However they are worded, all statements below give machine-learned estimates of the named method's results, not calculations or measurements. Some random noise has been added.

If you need the interstitial detachment energy (cost of moving the added interstitial far from the cluster, all species neutral) for an extra Cl atom between lattice sites bound to a vacant site bordered by four Bi in substitutional positions in silicon, surrogate HSE06 gives about 0.4 eV.
If you need the segregation energy (final minus initial energy as the dopant leaves the semiconductor interior for the best interface site) for interstitial Li placed at the LaGa2-on-Si(110) interface (remark: an idealized interface), surrogate r2SCAN gives about -0.61 eV.
According to surrogate r2SCAN, the relaxed adhesion energy (work per area to split the interface, minimized over which surface keeps the impurity) for delafossite-type PtCoO2(11-20) covered first with 0.56 ML of C and then with Ce(111) (remark: not checked against measurements) equals 4.0 J/m2.
Checked the surrogate HSE06 complex binding energy (sum of the two neutral formation energies minus that of the neutral pair) for one Mn atom in an interstitial position and the Cr interstitial on neighbouring sites in germanium and got 2.2 eV.
We report the surrogate HSE06 complex binding energy (sum of the two neutral formation energies minus that of the neutral pair) for an extra Nb atom between lattice sites adjacent to the Li_i defect in SiGe as 0.7 eV.
Based on surrogate r2SCAN+rVV10, the relaxed film-substrate work of separation for an overlayer of Fe(110) on Zr-ended ZrB2(0001) (aluminium diboride structure) with 3.8e14 atoms/cm² of Si at the buried interface (remark: this method has passed no lab check, and failed one on pairs that react) is estimated at about 4.3 J/m2.
The table lists the surrogate HSE06 defect-pair binding energy for substitutional Mn on the Si site and a single Cd atom replacing Si side by side in Si (remark: all defects neutral) as 0.2 eV.
Our surrogate r2SCAN estimate of the interface segregation energy (lowest-energy interface site minus semiconductor bulk site) for the GdSi2/Si(001) interface with the Cu interstitial (remark: an idealized interface) is -1.34 eV.
The surrogate HSE06 prediction for the association energy (energy released on pairing, with all species neutral) of the nearest-neighbour configuration of an added W atom on top of the layer and one Ti atom in place of a host Mo atom in monolayer MoSe2 is about 1.6 eV.
[surrogate HSE06] The pair binding energy for Ru at a site normally held by Si and the Ge_Si substitutional defect on neighbouring sites in Si (Fd-3m) (remark: all defects neutral) is -0.1 eV.
We consider an extra Ag atom between lattice sites and one Ni atom in an interstitial position side by side in TiO2 (P42/mnm), for which the surrogate HSE06 pair binding energy (energy of the isolated neutral defects minus that of the neutral pair) is 0.2 eV.
For the binding energy (separated minus paired, all defects neutral) of the first-neighbour pair formed by interstitial Au and Pt substituting for Si in silicon, surrogate HSE06 yields about 1.59 eV.
For a substitutional Pd atom paired with one Au atom in place of a host Si atom at nearest-neighbour distance in silicon, surrogate HSE06 gives the neutral-pair binding energy (positive when the pair is more stable than its separate neutral parts) as about 0.6 eV.
With the surrogate HSE06 functional, the pair dissociation energy (energy needed to split the neutral pair into isolated neutral defects) for the Mo interstitial next to one Ru atom in an interstitial position in zinc-blende ZnS works out to about 2.4 eV.
The interface segregation energy obtained with surrogate r2SCAN for one H atom in an interstitial position in the interfacial region of Au (fcc)/Si(001) (remark: an idealized interface) is -0.51 eV.
